InGa5S8 in Cc / ML-HSEsol (remark: without LO-TO splitting) / top zone-centre optical mode 428 cm-1
AgIn(HPO4)2 in P21/c / ML-HSE06 / estimated VBM–CBM gap 4.42 eV